## Al3Ga5B2P10 (space group P63mc), at 300 K
ML-r2SCAN meta-GGA results
isotopically pure lattice thermal conductivity: 47 W/(m K)

## DyLiO2 (space group I4_1/amd), (100) face, from the bulk band edges
ML-r2SCAN meta-GGA results
remark: 4f levels left out
ionization energy: 4.9 eV